Formula	Theory	Remark	Electron Schottky barrier [eV]
monolayer α-In2Se3 (tetrahedral In down) on a VTe2 electrode	ML-r²SCAN+rVV10 with HSE06 band edges	this method failed a lab check	0.9
monolayer Bi2Se3 on Sb(0001)	ML-r²SCAN+rVV10 with HSE06 band edges	this method failed a lab check	-0.7
monolayer PtS2 on VN(100)	ML-r²SCAN+rVV10 with HSE06 band edges	this method failed a lab check	0.7
monolayer PtTe2 on TiTe2	ML-r²SCAN+rVV10 with HSE06 band edges	this method failed a lab check	0.8
monolayer Sb2Te3 on Nb(110)	ML-r²SCAN+rVV10 with HSE06 band edges	this method failed a lab check	-0.2
monolayer SnSe2 on graphite	ML-r²SCAN+rVV10 with HSE06 band edges	this method failed a lab check	0.2
monolayer HfSe2 on a Mo (111) electrode	ML-r²SCAN+rVV10 with HSE06 band edges	this method failed a lab check	0.2
monolayer Bi2Te3 on a Rh (110) electrode	ML-r²SCAN+rVV10 with HSE06 band edges	this method failed a lab check	-0.5
monolayer arsenene on a NiAl (110) electrode	ML-r²SCAN+rVV10 with HSE06 band edges	this method failed a lab check	0.7
monolayer MoSSe (Se side down) on a Mo (111) electrode	ML-r²SCAN+rVV10 with HSE06 band edges	this method failed a lab check	0.8
monolayer ZrSe2 on a TaSe2 electrode	ML-r²SCAN+rVV10 with HSE06 band edges	this method failed a lab check	0.6
monolayer WS2 on ZrTe2	ML-r²SCAN+rVV10 with HSE06 band edges	this method failed a lab check	1.2
monolayer h-BN on an Y (0001) electrode	ML-r²SCAN+rVV10 with HSE06 band edges	this method failed a lab check	1.4
monolayer PtTe2 on Mg(0001)	ML-r²SCAN+rVV10 with HSE06 band edges	this method failed a lab check	0.8
monolayer MoSSe (S side down) on a Fe (110) electrode	ML-r²SCAN+rVV10 with HSE06 band edges	this method failed a lab check	0.6
monolayer phosphorene on a Ru (10-10) electrode	ML-r²SCAN+rVV10 with HSE06 band edges	this method failed a lab check	0.6